Estimates for ideal, clean interfaces

ML-estimated r2SCAN+rVV10 gives R-3 Pd20Te7(11-20) on C2/c BiVO4(010) (remark: this method failed a lab check: work of separation) an interface separation energy of 0.74 J/m2.

ML-estimated r2SCAN+rVV10 gives the Cu₃Au(111)/rock salt-type TaC(001) interface (remark: this method has passed no lab check, and failed one on pairs that react) a work of interfacial separation per unit area of 2.21 J/m2.